Estimated by a model fitted to DFT

| Formula | Symmetry | Case | Method | Remark | Result |
|---|---|---|---|---|---|
| β-Ga2O3 | C2/m | P on O's site next to interstitial Fe | surrogate HSE06 | - | complex binding energy, P_O(-1) + Fe_i(0) → P_O–Fe_i(-1) 0.39 eV |
| cuprite Cu2O | - | In_Cu-Ta_Cu complex | surrogate HSE06 | - | binding energy (positive if they attract) (Fermi level at mid-gap) -0.03 eV |
| zircon (ZrSiO4) | - | I on O's site next to N on O's site | ML-estimated HSE06 | shallow levels aren't counted | +1/0 level relative to the VBM 2.27 eV |
| 4H-SiC | - | B-on-C substitution directly beside Bi occupying one C site | ML-HSE06 | - | neutral-state association energy 2.86 eV |